Machine-learning estimates, not calculations

zinc-blende GaP (space group F-43m), nearest-neighbor pair of interstitial Fe and Fe substituting for Ga / surrogate HSE06 (remark: shallow levels aren't counted) / E(0/-1) − E_VBM 1.67 eV
2H-AlN, nearest-neighbor pair of Sc replacing an Al atom and a C_Al substitution / estimated HSE06 (remark: shallow levels aren't counted) / energy of the 0/-1 transition above the valence band top 3.97 eV
zinc-blende GaAs (space group F-43m), substitutional Ti on the Ga site immediately neighbouring a single Si atom replacing As / ML-predicted HSE06 / binding energy (positive if they attract) (between neutral defects) 1.18 eV
monoclinic HfO2, nearest-neighbor pair of a nickel interstitial and a Si_Hf substitution / ML-predicted HSE06 / energy gain upon Si_Hf(0) + Ni_i(+1) → Si_Hf–Ni_i(+1) 1.27 eV